This document contains no calculations or measurements, only machine-learned estimates of what each named method would give. Some random noise has been added.

Entry for a vacant site bordered by three Ga in substitutional positions in diamond cubic silicon after capturing an interstitial Cl atom: ML-estimated HSE06 sequential binding energy (energy with which the preformed neutral cluster holds one further neutral interstitial) = 5.0 eV.
Method: ML-estimated HSE06; property: trap binding energy (last interstitial only, all species neutral, positive if trapped); structure: a vacancy decorated with two Bi on adjacent substitutional sites in diamond cubic Si (Fd-3m) after capturing interstitial Na; value: 2.1 eV.
The ML-estimated HSE06 result for the interstitial binding energy (relative to the existing neutral cluster and a distant neutral interstitial, positive if bound) of a vacancy with three As on neighbouring lattice sites in diamond-cubic Ge (Fd-3m) with an interstitial Cl atom attached is 2.4 eV.
What does ML-estimated HSE06 give for the binding energy of the complex for neutral pair from neutral constituents (energy cost of separating the pair) of the Na$_{\mathrm{i}}$–Pt$_{\mathrm{i}}$ complex in rhombohedral LaAlO$_3$? 1.3 eV.
For Bi on O's site next to Si on In's site in bixbyite In2O3 (Ia-3), the pairing energy (energy cost of separating the pair) for neutral pair from neutral constituents expected from ML-estimated HSE06 is 1.46 eV.
Turning to the Hf_i defect bound to the vacancy-dopant cluster Mg2V in diamond cubic Si (Fd-3m), the ML-estimated HSE06 sequential binding energy (energy with which the preformed neutral cluster holds one further neutral interstitial) amounts to about 2.2 eV.
The ML-estimated r2SCAN functional places the segregation energy (energy change on moving the dopant from inside the semiconductor to its most stable interface site) for the Be_Si substitutional defect at the interface of SiGe(110) with an overlayer of Li (remark: an idealized interface) at -0.6 eV.
For the interface segregation energy (lowest-energy interface site minus semiconductor bulk site) for YIn3 (relaxed from COD 1539399) on Si(110) with a single S interstitial at the interface (remark: an idealized interface), the ML-estimated r2SCAN value is -3.5 eV.
We consider one Fe atom in an interstitial position at the NiSi2/Ge(110) interface (remark: an idealized interface), for which the ML-estimated r2SCAN segregation energy (minimum dopant energy over interface sites minus its energy within the semiconductor) is -2.9 eV.
The ML-estimated r2SCAN relaxed work of separation for Cr(110) on antifluorite-type Na2O(111) with B at 0.88 monolayer coverage where the two meet (remark: not checked against measurements) is 0.9 J m-2.
In the case of interstitial Mn bound to a complex of one vacancy and one Al on adjoining lattice sites in germanium (Ge) (remark: all defects neutral), the interstitial-to-cluster binding energy from ML-estimated HSE06 is about 2.8 eV.
The entry for substitutional Al sitting between the Bi (arsenic type) film and the Ge(001) surface (remark: an idealized interface) records the ML-estimated r2SCAN energy of segregation (dopant at the optimal interface site minus dopant in the semiconductor) as -0.4 eV.
The segregation energy (energy change on moving the dopant from inside the semiconductor to its most stable interface site) for the Cr interstitial at the interface between ScSn2 and Si(110) (remark: an idealized interface), according to ML-estimated r2SCAN, is -1.1 eV.
For reference, the ML-estimated HSE06 binding energy (positive if they attract) (between neutral defects) for Br on Ge's site next to Mg on Si's site in zinc-blende SiGe (F-43m, an ordered alloy) is 2.82 eV.
Question: For an interface holding 9.8 atoms of B per square nanometre between Al(111) and molybdenum disilicide-type MoSi2(001) (remark: not checked against measurements), what is the work of adhesion (energy per area to part the interface into relaxed surfaces, leaving the impurity where the energy is lower) in ML-estimated r2SCAN? Answer: 1.8 J m-2.
With ML-estimated HSE06, the pairing energy (neutral pair from neutral constituents, energy cost of separating the pair) for Ca_{B}-Si_{N} in h-boron nitride (P63/mmc) is 4.30 eV.
Q: What is the ML-estimated HSE06 E$_{bind}$ (neutral defects, energy cost of separating the pair) for interstitial cobalt neighboring oxygen-site hydrogen (Co$_{\mathrm{i}}$–H$_{\mathrm{O}}$) in monoclinic zirconium(IV) oxide? A: 2.6 eV.
